Machine-learning estimates, not calculations

| crystal | symmetry | case | theory | migration barrier [eV] |
|---|---|---|---|---|
| HfO₂ | Pca2₁ | diffusion of interstitial Pd, polar orthorhombic, q=+2 | ML-estimated r2SCAN | 2.24 |
| ZnTe | F4̄3m | diffusion of interstitial Sb, zinc-blende, q=-1 | ML-HSE06 | 0.73 |
| GaN | P6₃mc | diffusion of interstitial Ti, wurtzite, q=+1 | ML-predicted HSE06 | 1.95 |
| TaLiO₃ | R3c | diffusion of interstitial vanadium, rhombohedral, q=+3 | surrogate HSE06 | 2.13 |
| GaSb | F4̄3m | diffusion of interstitial vanadium, zinc-blende, q=+2 | ML-HSE06 | 1.18 |
| Ir | Fm3̄m | vacancy-mediated Ba diffusion on the Ir sublattice, fcc | ML-estimated r2SCAN | 2.95 |
| SiC | F-43m | Fe migration by the interstitial mechanism, 3C, charge +1 | ML-predicted r2SCAN | 2.44 |
| WSe2 | P63/mmc | Ge migration by the interstitial mechanism, bulk 2H, charge 0 | ML-predicted HSE06 | 1 |